Crystal, Space group, Case, Functional, Remark, E(0/1+) - E_VBM [eV]
pucherite (bismuth orthovanadate), -, interstitial H atom (H_i), ML-HSE06, further charges may be stable, 2.34
silver zinc phosphate, "P2_1/c, #14", Al substituting for Zn (AlZn), ML-HSE06, further charges may be stable, 3.36
RhSbSe, "P2_13, #198", I substituting for Se (ISe), ML-HSE06, further charges may be stable, 1.16
Cr3HfCa8O16, "I4/mmm, #139", Cl substituting for O (ClO), ML-r2SCAN with HSE06 band edges, further charges may be stable, 1.69